Estimated by a model fitted to DFT

Fdd2 Ba3P4(110) on P63mc InN(11-20) / surrogate r2SCAN+rVV10 / work of separation 1.1 J m⁻²
Cu15Si4(100) [I-43d]/LiPb(10-11) [R-3m] interface / surrogate r2SCAN+rVV10 / work of separation 1.8 J m⁻²
Pnma ScAlO3(100) on P42/nmc HfO2(100) / surrogate r2SCAN+rVV10 / work of separation 2.3 J m⁻²
TiAl(101) on Ni2B(101) (CuAl2 structure) / surrogate r2SCAN+rVV10 (remark: this method has passed no lab check, and failed one on pairs that react) / work of separation 4.5 J m⁻²
CrB(010) [Cmcm]/SrZrO3(110) [Pm-3m] interface / surrogate r2SCAN+rVV10 (remark: this method failed a lab check: work of separation) / work of separation 2 J m⁻²
RhTe(10-10) [P6_3/mmc]/Mg3Sb2(0001) [P-3m1] interface / surrogate r2SCAN+rVV10 (remark: this method failed a lab check: work of separation) / work of separation 0.8 J m⁻²
RuAl(110)/scheelite-structured CaMoO4(001) / surrogate r2SCAN+rVV10 (remark: this method failed a lab check: a work of adhesion's change between two substrates) / work of separation 1.2 J m⁻²
BN(100) [F-43m]/ZrOS(100) [P2_13] interface / surrogate r2SCAN+rVV10 / work of separation 2.6 J m⁻²